Machine-learning estimates, not calculations

Within ML-r2SCAN+rVV10, cubic RuSe2 (100) covered by cubic ScAl3 (110) (remark: this method failed a lab check: work of separation) is found to have a W_sep of 1.9 J/m^2.
tetragonal Mn2Au (001) covered by hexagonal NiAs (10-10) was studied in ML-r2SCAN+rVV10, where its W_sep equals 2.7 J/m^2.
Within ML-r2SCAN+rVV10, D0a Cu3Al (021) covered by hexagonal WC (10-11) is found to have a W_sep of 3.8 J/m^2.
tetragonal TaRu (111) covered by face-centered cubic Au (111) was studied in ML-r2SCAN+rVV10, where its W_sep equals 3.4 J/m^2.
Within ML-r2SCAN+rVV10, I-42m Cu2ZnGeS4(110) on P21/c SrNb2O6(010) is found to have a W_sep of 0.4 J/m^2.
P63/mmc Ti(10-10) on P-3m1 Li2CeP2(10-11) was studied in ML-r2SCAN+rVV10 (remark: this method failed a lab check: work of separation), where its W_sep equals 2.8 J/m^2.
Within ML-r2SCAN+rVV10, cubic PbS (110) covered by hexagonal CaIn2P2 (10-10) is found to have a W_sep of 0.6 J/m^2.
Within ML-r2SCAN+rVV10, hexagonal Re (10-11) covered by cubic YPd3 (111) is found to have a W_sep of 4.1 J/m^2.
Within ML-r2SCAN+rVV10, Pmmn CuTe(001) on Cm B4C(010) (remark: this method failed a lab check: work of separation) is found to have a W_sep of 1.6 J/m^2.
Within ML-r2SCAN+rVV10, cubic NaCl (110) covered by B2 SmRh (100) (remark: this method failed a lab check: work of separation) is found to have a W_sep of 0.7 J/m^2.
the BaO (110) (rock salt type)/Al3Sc (111) interface was studied in ML-r2SCAN+rVV10 (remark: this method failed a lab check: a work of adhesion's change between two substrates), where its W_sep equals 1.3 J/m^2.
tetragonal LaOF (100) covered by tetragonal WSi2 (110) was studied in ML-r2SCAN+rVV10 (remark: this method failed a lab check: work of separation), where its W_sep equals 1.2 J/m^2.
the HfGeO4 (112) (scheelite type)/K (110) interface was studied in ML-r2SCAN+rVV10 (remark: this method failed a lab check: a work of adhesion's change between two substrates), where its W_sep equals 1.4 J/m^2.
Within ML-r2SCAN+rVV10, B2 ThTe (110) covered by orthorhombic LaRh (010) is found to have a W_sep of 1.4 J/m^2.
C2/m TaSb2(20-1) on P3121 Te(10-10) was studied in ML-r2SCAN+rVV10 (remark: this method failed a lab check: work of separation), where its W_sep equals 0.5 J/m^2.
hexagonal SrIn2P2 (0001) covered by rhombohedral RbSmS2 (0001) was studied in ML-r2SCAN+rVV10, where its W_sep equals 0.4 J/m^2.
Within ML-r2SCAN+rVV10, rhombohedral InF3 (0001) covered by rhombohedral B (10-11) is found to have a W_sep of 2 J/m^2.
Within ML-r2SCAN+rVV10, rhombohedral PdCoO2 (0001) covered by face-centered cubic Th (111) is found to have a W_sep of 5.6 J/m^2.
hexagonal Co (0001) covered by orthorhombic SrSn (001) was studied in ML-r2SCAN+rVV10, where its W_sep equals 1.9 J/m^2.
Within ML-r2SCAN+rVV10, Fm-3m Rh(110) on Cmc21 Bi2SiO5(100) (remark: this method failed a lab check: work of separation) is found to have a W_sep of 2.2 J/m^2.
Pnma PtGe(011) on I4/mmm ZrH2(101) was studied in ML-r2SCAN+rVV10, where its W_sep equals 2.2 J/m^2.
Within ML-r2SCAN+rVV10, hexagonal MoS2 (0001) covered by hexagonal CdS (0001)A is found to have a W_sep of 0.3 J/m^2.
Within ML-r2SCAN+rVV10, tetragonal Ti5Se4 (110) covered by CsCl-type TiTc (100) is found to have a W_sep of 2.5 J/m^2.
Within ML-r2SCAN+rVV10, tetragonal CuAl2 (101) covered by CsCl-type TiRe (111) is found to have a W_sep of 5 J/m^2.